Machine-learning estimates, not calculations

zinc-blende ZnS (F-43m), La on Zn's site next to La on Zn's site
functional: ML-HSE06
association energy for La_Zn¹⁺ + La_Zn¹⁺ + e⁻ ⇌ (La_Zn–La_Zn)¹⁺ (positive = bound): -0.23 eV

wurtzite beryllia, O-site N adjacent to Be-site Ga
functional: surrogate HSE06
association energy for Ga_Be¹⁺ + N_O¹⁻ ⇌ (Ga_Be–N_O)⁰ (positive = bound): 1.67 eV

C54 titanium disilicide, diffusion of the Lu_Si-V_Si complex
functional: surrogate r2SCAN
migration barrier: 1.95 eV

cubic yttrium(III) oxide (Ia3̄, no. 206), Y-site Ta adjacent to Y-site P
functional: ML-predicted HSE06
remark: shallow levels aren't counted
transition level ε(2-/3-) measured from the VBM: 5.49 eV

aluminum arsenide (AlAs), Cᵢ diffusion, +2 charge state
functional: estimated HSE06
migration barrier: 0.99 eV

aluminum nitride (AlN), interstitial H adjacent to Al-site Sn
functional: ML-predicted HSE06
remark: shallow levels aren't counted
transition level ε(0/2-) measured from the VBM: 5.11 eV

gallium(III) phosphide (GaP), Zrᵢ diffusion, +1 charge state
functional: estimated HSE06
migration barrier: 1.94 eV

SiC (F-43m), Au migration by the vacancy mechanism, 3C, on C's site, paired with a vacancy of C, charge -1
functional: surrogate r2SCAN
migration barrier: 5.11 eV

anatase TiO2 (I41/amd), Hf on Ti's site next to Y on Ti's site
functional: estimated HSE06
association energy for Hf_Ti⁰ + Y_Ti⁰ ⇌ (Hf_Ti–Y_Ti)⁰ (positive = bound): -0.06 eV

baddeleyite (zirconium oxide), O-site N adjacent to Zr-site In
functional: estimated HSE06
association energy for Fermi level at the host's own trapped hole's level (positive = bound): 1.26 eV

bixbyite indium sesquioxide (Ia3̄, no. 206), O-site Se adjacent to In-site Al
functional: ML-predicted HSE06
remark: shallow levels aren't counted
transition level ε(6+/4+) measured from the VBM: 0.52 eV

CdTe (F-43m), N migration by the interstitial mechanism, zinc-blende, charge -1
functional: ML-predicted HSE06
migration barrier: 1.04 eV